compound  functional  remark  result
LaAl0.5Y0.5O3/K0.5Ag0.5TaO3 on KTaO3(001)  an ML model of a dielectric-dependent hybrid + spin-orbit coupling  this method failed a lab check  VBM of LaAl0.5Y0.5O3 relative to K0.5Ag0.5TaO3 -0.28 eV
β-Al0.25Ga1.75O3/β-Ga2O3 on β-Al0.5In0.5GaO3(001)  an ML model of a dielectric-dependent hybrid + spin-orbit coupling  this method failed a lab check  VBM of β-Al0.25Ga1.75O3 relative to β-Ga2O3 0.01 eV
interface of KSb0.75Ta0.25O3 with YScO3 on a (001) LaGaO3 substrate  an ML model of a dielectric-dependent hybrid + spin-orbit coupling  this method failed a lab check  VBM of KTa0.25Sb0.75O3 relative to YScO3 -0.77 eV
β-Al0.5In0.5GaO3/β-Al0.25Ga1.75O3 on β-Ga2O3(−201)  an ML model of a dielectric-dependent hybrid + spin-orbit coupling  this method failed a lab check  VBM of β-Al0.5In0.5GaO3 relative to β-Al0.25Ga1.75O3 0.42 eV
interface of BiIn0.5Sc0.5O3 with CaTiO3 on a (001) PbGeO3 substrate  an ML model of a dielectric-dependent hybrid + spin-orbit coupling  this method failed a lab check  VBM of BiSc0.5In0.5O3 relative to CaTiO3 1.03 eV
PbTiO3/Sr0.5Ca0.5TiO3 on SrZr0.5Sn0.5O3(001)  an ML model of a dielectric-dependent hybrid + spin-orbit coupling  this method failed a lab check  VBM of PbTiO3 relative to Sr0.5Ca0.5TiO3 0.79 eV
interface of β-Al0.25In0.25Ga1.5O3 with β-Ga1.25Al0.75O3 on a (−201) β-Al2O3 substrate  an ML model of a dielectric-dependent hybrid + spin-orbit coupling  this method failed a lab check  VBM of β-Al0.25In0.25Ga1.5O3 relative to β-Al0.75Ga1.25O3 0.32 eV
interface of β-Al0.5In0.25Ga1.25O3 with β-In0.25Al0.75GaO3 on a (−201) β-AlGaO3 substrate  an ML model of a dielectric-dependent hybrid + spin-orbit coupling  this method failed a lab check  VBM of β-Al0.5In0.25Ga1.25O3 relative to β-Al0.75In0.25GaO3 0.11 eV
interface of β-Al0.75In0.5Ga0.75O3 with β-AlGa0.75In0.25O3 on a (001) β-Al0.25Ga1.75O3 substrate  an ML model of a dielectric-dependent hybrid + spin-orbit coupling  this method failed a lab check  VBM of β-Al0.75In0.5Ga0.75O3 relative to β-AlIn0.25Ga0.75O3 0.27 eV
interface of β-Al1.5In0.25Ga0.25O3 with β-Al0.25In0.25Ga1.5O3 on a (001) β-Ga2O3 substrate  an ML model of a dielectric-dependent hybrid + spin-orbit coupling  this method failed a lab check  VBM of β-Al1.5In0.25Ga0.25O3 relative to β-Al0.25In0.25Ga1.5O3 -0.30 eV
interface of AgNbO3 with KNbO3 on a (001) Sr0.5Pb0.5HfO3 substrate  an ML model of a dielectric-dependent hybrid + spin-orbit coupling  this method failed a lab check  VBM of AgNbO3 relative to KNbO3 0.46 eV
interface of SrTiO3 with AgSbO3 on a (001) LaAlO3 substrate  an ML model of a dielectric-dependent hybrid + spin-orbit coupling  this method failed a lab check  VBM of SrTiO3 relative to AgSbO3 -0.47 eV
interface of NaTaO3 with SrHfO3 on a (001) LaScO3 substrate  an ML model of a dielectric-dependent hybrid + spin-orbit coupling  this method failed a lab check  VBM of NaTaO3 relative to SrHfO3 0.45 eV
interface of β-Al1.5In0.25Ga0.25O3 with β-Ga0.75Al1.25O3 on a (−201) β-In0.25Ga1.75O3 substrate  an ML model of a dielectric-dependent hybrid + spin-orbit coupling  this method failed a lab check  VBM of β-Al1.5In0.25Ga0.25O3 relative to β-Al1.25Ga0.75O3 0.04 eV
interface of β-AlGa0.5In0.5O3 with β-Ga1.75In0.25O3 on a (001) β-In0.5Ga1.5O3 substrate  an ML model of a dielectric-dependent hybrid + spin-orbit coupling  this method failed a lab check  VBM of β-AlIn0.5Ga0.5O3 relative to β-In0.25Ga1.75O3 -0.07 eV
interface of NaTaO3 with Ba0.5Ca0.5Hf0.75Ge0.25O3 on a (001) Ba0.5Sr0.5HfO3 substrate  an ML model of a dielectric-dependent hybrid + spin-orbit coupling  this method failed a lab check  VBM of NaTaO3 relative to Ba0.5Ca0.5Hf0.75Ge0.25O3 0.45 eV